Estimated by a model fitted to DFT

Q: What does ML-estimated r2SCAN+rVV10 give for Fm-3m Pt(111) on P63/mmc Zr(10-10)?
A: The work of separation is 5.73 J/m².

Task: estimate the ML-estimated r2SCAN+rVV10 result for a film of fcc Au(110) on rock-salt LiI(111) (remark: this method failed a lab check: work of separation).
Answer: work of separation 0.71 J/m²

Task: estimate the ML-estimated r2SCAN+rVV10 result for a film of TiSi2(001) [Fddd] on cubic Co2MnSi(211).
Answer: work of separation 4.34 J/m²

Task: estimate the ML-estimated r2SCAN+rVV10 result for a film of orthorhombic GeS(100) on scheelite-type CaZnF4(112).
Answer: work of separation 0.34 J/m²

Q: What does ML-estimated r2SCAN+rVV10 give for a film of tetragonal HfO2(101) on cubic ZnSe2(110)?
A: The work of separation is 0.68 J/m².

Task: estimate the ML-estimated r2SCAN+rVV10 result for a film of hexagonal Re(10-10) on monoclinic NbAs2(001).
Answer: work of separation 3.92 J/m²

Task: estimate the ML-estimated r2SCAN+rVV10 result for Al(001) bonded to Mo2N(001) (remark: this method has passed no lab check, and failed one on pairs that react).
Answer: work of separation 2.91 J/m²

Q: What does ML-estimated r2SCAN+rVV10 give for a film of cubic V3Ge(110) on cubic BaSnO3(110) (remark: this method failed a lab check: work of separation)?
A: The work of separation is 3.84 J/m².

Q: What does ML-estimated r2SCAN+rVV10 give for a film of L-Mg2NF(001) on orthorhombic As2O5(100)?
A: The work of separation is 1.99 J/m².

Task: estimate the ML-estimated r2SCAN+rVV10 result for Pm-3m NbIr3(100) on Pnma IrGe(001).
Answer: work of separation 4.31 J/m²

Q: What does ML-estimated r2SCAN+rVV10 give for a film of monoclinic ScTaO4(110) on cubic LiCl(100)?
A: The work of separation is 0.45 J/m².

Task: estimate the ML-estimated r2SCAN+rVV10 result for TiAl(101) bonded to TiSi(001) (remark: this method has passed no lab check, and failed one on pairs that react).
Answer: work of separation 3.05 J/m²

Task: estimate the ML-estimated r2SCAN+rVV10 result for a film of hexagonal AlB2(0001) on cubic PrB6(111).
Answer: work of separation 2.41 J/m²

Task: estimate the ML-estimated r2SCAN+rVV10 result for a film of cubic CoSi(110) on orthorhombic PtO2(100) (remark: this method failed a lab check: work of separation).
Answer: work of separation 3.9 J/m²

Q: What does ML-estimated r2SCAN+rVV10 give for a film of trigonal Ta2C(01-11) on cubic AlP(100) (remark: this method failed a lab check: work of separation)?
A: The work of separation is 2.56 J/m².

Task: estimate the ML-estimated r2SCAN+rVV10 result for a film of orthorhombic Sc2Se3(001) on tetragonal CuGaSe2(110).
Answer: work of separation 1.02 J/m²

Task: estimate the ML-estimated r2SCAN+rVV10 result for a film of cubic RuAl(110) on tetragonal AgLaOS(102) (remark: this method failed a lab check: work of separation).
Answer: work of separation 1.62 J/m²

Task: estimate the ML-estimated r2SCAN+rVV10 result for a film of cubic LaPb3(111) on tetragonal MoO2(001).
Answer: work of separation 1.41 J/m²

Task: estimate the ML-estimated r2SCAN+rVV10 result for a film of pyrite-type PdAs2(110) on fcc Au(100).
Answer: work of separation 1.81 J/m²

Q: What does ML-estimated r2SCAN+rVV10 give for Fm-3m Ag(111) on Cmcm CaTi2O4(001)?
A: The work of separation is 1.48 J/m².

Task: estimate the ML-estimated r2SCAN+rVV10 result for a film of cubic ScAl3(100) on cubic InAs(100) (remark: this method failed a lab check: work of separation).
Answer: work of separation 1.76 J/m²

Q: What does ML-estimated r2SCAN+rVV10 give for Pnnm CuSe2(010) on C2/c Nb2O5(100) (remark: this method failed a lab check: work of separation)?
A: The work of separation is 0.43 J/m².

Task: estimate the ML-estimated r2SCAN+rVV10 result for C2/c BiO2(100) on P21/m TiS3(001).
Answer: work of separation 0.24 J/m²

Task: estimate the ML-estimated r2SCAN+rVV10 result for a film of hexagonal NdGa2(0001) on cubic YH2(111).
Answer: work of separation 1.61 J/m²

Q: What does ML-estimated r2SCAN+rVV10 give for a film of monoclinic Cu2SiSe3(010) on cubic CdTe(110)?
A: The work of separation is 0.32 J/m².

Task: estimate the ML-estimated r2SCAN+rVV10 result for a film of scheelite-type CaZnF4(101) on β-Ba2TiO4(001).
Answer: work of separation 0.94 J/m²

Task: estimate the ML-estimated r2SCAN+rVV10 result for a film of orthorhombic Nb3B4(001) on tetragonal YPO4(110) (remark: this method failed a lab check: work of separation).
Answer: work of separation 1.48 J/m²

Task: estimate the ML-estimated r2SCAN+rVV10 result for a film of tetragonal Nb5Te4(100) on C15 ZrW2(110).
Answer: work of separation 2.07 J/m²

Q: What does ML-estimated r2SCAN+rVV10 give for a film of hexagonal MoN(10-10) on tetragonal Hf3Si2(100)?
A: The work of separation is 3.81 J/m².

Q: What does ML-estimated r2SCAN+rVV10 give for a film of hexagonal WN(0001) on cubic Cu3Au(110)?
A: The work of separation is 4.04 J/m².

Task: estimate the ML-estimated r2SCAN+rVV10 result for Pm-3m NbO(100) on Fm-3m Th(111).
Answer: work of separation 2.97 J/m²

Q: What does ML-estimated r2SCAN+rVV10 give for P-3m1 Ti2O(01-11) on Fm-3m Ag(110)?
A: The work of separation is 2.24 J/m².